Learned estimates of DFT results for real and hypothetical materials (not first-principles results)

Formula	Space group	System	Method	Remark	Result
TiNI	P4/nmm	nitrogen diffusion via vacancies, path: the easiest	ML-r2SCAN on a learned potential's paths	-	migration barrier 1.3 eV
melt-quenched amorphous 92.5TeO2–7.5La2O3 (mol%)	-	-	ML-r2SCAN+rVV10	a learned potential made the glass	Young's modulus 44 GPa